# Estimates from a network trained on simulations for known or invented materials (not simulated directly)

CrSnSb₂ (space group P4/mmm) by ML-r2SCAN+rVV10 → reflectivity at 633 nm 65.4 %